Estimated by a model fitted to DFT

According to ML-estimated HSE06, a nearest-neighbor pair of a V_O vacancy and an As atom occupying a Hf site in polar orthorhombic HfO2 has a binding energy (positive if they attract) (between neutral defects) of 2.24 eV.
At the estimated HSE06 level, Zn on Zr's site next to interstitial Ni in zircon (ZrSiO4) shows a binding energy of the complex formed via Zn_Zr(-2) + Ni_i(+2) → Zn_Zr–Ni_i(0) of 2.53 eV.
At the surrogate HSE06 level, I on Se's site next to interstitial Mn in 2H-WSe2 in P63/mmc shows a binding energy of the 0 complex of 0.09 eV.
At the ML-predicted HSE06 level, substitutional Al on the N sublattice next to Y substituting for Al in wurtzite AlN in P63mc shows a binding energy (positive if they attract) (Fermi level at the valence band's top) of 0.95 eV.
According to ML-HSE06, the Mn_i defect as a nearest neighbour of Cl occupying one O site in anatase TiO2 in I41/amd has a pair binding energy at total charge +6 of -0.61 eV.
At the ML-HSE06 level, the Mg_C-S_Si complex in 3C-SiC shows a binding energy, neutral complex from neutral partners of 4.56 eV.
According to surrogate HSE06, the 1NN complex of the O vacancy with Zr on the Be sublattice in wurtzite BeO has a binding energy evaluated at the conduction band's bottom of 3.33 eV.
At the surrogate HSE06 level, an extra H atom between lattice sites next to a single C atom replacing O in rock-salt MgO shows a fixed-charge binding energy for C_O(+2) + H_i(+1) → C_O–H_i(+3) of 0.43 eV.
At the ML-HSE06 level, substitutional Sn on the Al site directly beside an extra F atom between lattice sites in α-Al2O3 in R-3c shows a binding energy when E_F lies at the conduction band's bottom of 0.16 eV.
At the ML-HSE06 level, a H_i interstitial beside Ba substituting for Ga in zinc-blende GaP shows an energy lowering upon pairing, Ba_Ga(-1) + H_i(-1) → Ba_Ga–H_i(-2) of -0.17 eV.
At the ML-estimated HSE06 level, a complex of substitutional Al on the Ge sublattice and an extra, interstitial K atom in diamond-cubic Ge shows a binding energy (attraction positive) for Al_Ge(-1) + K_i(+1) → Al_Ge–K_i(0) of 0.41 eV.
At the ML-predicted HSE06 level, the first-neighbour pair formed by the P_Ga substitutional defect and C at an interstitial site in wurtzite GaN shows a pair binding energy (P_Ga(+2) + C_i(-1) → P_Ga–C_i(+1)) of 2.18 eV.
At the ML-estimated HSE06 level, the O_N-P_B pair in cubic BN shows a binding energy of the neutral pair of 2.52 eV.
At the estimated HSE06 level, the Hf_Y-Te_O pair in cubic Y2O3 in Ia-3 shows a binding energy (positive if they attract) (Hf_Y(-1) + Te_O(0) → Hf_Y–Te_O(-1)) of 1.14 eV.
According to ML-estimated HSE06, the Mg_In-Li_i pair in zinc-blende InP has a charge-neutral pair binding energy of 1.73 eV.
At the surrogate HSE06 level, the nearest-neighbour configuration of interstitial O and a single Hf vacancy in HfZrO4 in Pc (an ordered alloy) shows a binding energy (positive if they attract) (v_Hf(-2) + O_i(0) → v_Hf–O_i(-2)) of 1.98 eV.
At the ML-estimated HSE06 level, a complex of a Ga_S substitution and a W atom occupying a Mo site in bulk 2H-MoS2 shows a binding energy (attraction positive) for Ga_S(-1) + W_Mo(0) → Ga_S–W_Mo(-1) of 0.03 eV.
According to ML-HSE06, a Mg_In substitution paired with an extra, interstitial O atom in cubic In2O3 has a binding energy (positive if they attract) (Mg_In(0) + O_i(+1) → Mg_In–O_i(+1)) of 1.58 eV.
At the estimated HSE06 level, a vacancy of O next to interstitial Li in monoclinic ZrO2 shows a complex binding energy with E_F at the conduction band's bottom of 0.98 eV.
At the surrogate HSE06 level, a Li_i interstitial beside titanium replacing a germanium atom in rutile GeO2 in P42/mnm shows a binding energy with the Fermi level at the valence band's top of 0.07 eV.
According to ML-estimated HSE06, Ca on La's site next to interstitial Cl in rhombohedral LaAlO3 in R-3c has an energy released by the reaction Ca_La(-1) + Cl_i(0) → Ca_La–Cl_i(-1) of 0.45 eV.
According to ML-predicted HSE06, one Co atom in an interstitial position and one Cr atom in an interstitial position on neighbouring sites in zinc-blende SiGe in F-43m (an ordered alloy) has a binding energy (positive if they attract) (Fermi level at the valence band's top) of -0.09 eV.
At the ML-HSE06 level, a complex of sodium at a zinc site and sodium at a zinc site in wurtzite ZnO in P63mc shows a binding energy (positive if they attract) (Na_Zn(-1) + Na_Zn(-1) → Na_Zn–Na_Zn(-2)) of -0.56 eV.
According to ML-estimated HSE06, the B_Sn substitutional defect next to F at an interstitial site in rutile SnO2 in P42/mnm has a E_B (neutral) of 1.4 eV.